Estimates for ideal, clean interfaces

| compound | functional | remark | interfacial work of separation [J m-2] |
|---|---|---|---|
| Ti9Se2(010) [Pbam]/Sr2Ge(100) [Pnma] | ML-predicted r²SCAN+rVV10 | this method failed a lab check: work of separation | 1.13 |
| P63/mmc C(0001) on I-42d AgGaS2(110) | ML-predicted r²SCAN+rVV10 | this method failed a lab check: work of separation | 0.23 |
| Pm-3m HoRh(100) on P-3m1 Nd2O2Se(0001) | ML-predicted r²SCAN+rVV10 | this method failed a lab check: work of separation | 1.83 |
| PrH2(110) [Fm-3m]/ScAs(100) [Fm-3m] | ML-predicted r²SCAN+rVV10 | - | 1.23 |
| Fd-3m YRh2(100) on Fm-3m MgS(100) | ML-predicted r²SCAN+rVV10 | this method failed a lab check: work of separation | 1.43 |
| VTc(110) [Pm-3m]/PrH2(111) [Fm-3m] | ML-predicted r²SCAN+rVV10 | - | 2.54 |
| InP(110) [F-43m]/NaHoS2(10-14) [R-3m] | ML-predicted r²SCAN+rVV10 | - | 0.54 |
| interface between Pb(111) and Pd2Si(11−21) | ML-predicted r²SCAN+rVV10 | this method has passed no lab check, and failed one on pairs that react | 1.57 |
| Th3P4(110) [I-43d]/SrS(100) [Fm-3m] | ML-predicted r²SCAN+rVV10 | - | 0.77 |
| NdS2(100) [P2_1/c]/GeTe(100) [Fm-3m] | ML-predicted r²SCAN+rVV10 | - | 0.96 |
| Ti6Ge5(011) [Ibam]/Nd2S3(101) [Pnma] | ML-predicted r²SCAN+rVV10 | this method failed a lab check: work of separation | 1.28 |
| Sr4P2O(101) [I4/mmm]/CoF2(100) [P4_2/mnm] | ML-predicted r²SCAN+rVV10 | - | 1.26 |
| LaRu2(111) [Fd-3m]/TiSi2(010) [Fddd] | ML-predicted r²SCAN+rVV10 | - | 3.49 |
| CdS(110) [F-43m]/DyCl3(010) [Cmcm] | ML-predicted r²SCAN+rVV10 | - | 0.18 |
| interface between Cu(001) and polar orthorhombic hafnia-type ZrO2(210) | ML-predicted r²SCAN+rVV10 | this method failed a lab check: a work of adhesion's change between two substrates | 1.17 |
| VRh3(110) [Pm-3m]/ZnGeP2(110) [I-42d] | ML-predicted r²SCAN+rVV10 | this method failed a lab check: work of separation | 3.69 |
| interface between Zn(0001) and Sc2Si2O7(110) | ML-predicted r²SCAN+rVV10 | this method failed a lab check: a work of adhesion's change between two substrates | 0.42 |
| YAg(100) [Pm-3m]/Ge(111) [Fd-3m] | ML-predicted r²SCAN+rVV10 | this method failed a lab check: work of separation | 2.85 |
| Cmcm ZrSi2(001) on Fm-3m Ag(100) | ML-predicted r²SCAN+rVV10 | - | 2.09 |
| ZrS(001) [P4/nmm]/Ba2Nb5O9(001) [P4/mmm] | ML-predicted r²SCAN+rVV10 | - | 0.95 |
| Pt2Si3(0001) [P6_3/mmc]/Cu3Al(100) [Pmmn] | ML-predicted r²SCAN+rVV10 | - | 2.67 |
| interface between Ga(010) and Sn-terminated Zr2SnC(0001) | ML-predicted r²SCAN+rVV10 | this method has passed no lab check, and failed one on pairs that react | 1.85 |
| F-43m AlAs(110) on Fd-3m Si(111) | ML-predicted r²SCAN+rVV10 | - | 1.74 |
| Hf2Si(001) [I4/mcm]/V3S(110) [I-42m] | ML-predicted r²SCAN+rVV10 | - | 3.57 |